Values estimated by a neural network for possibly hypothetical materials (not calculations)

With ML-DFT (r2SCAN), we obtain for Ca₂Cu₃Ge₅ [Ibam, #72] an estimated Eg of 0.0 eV.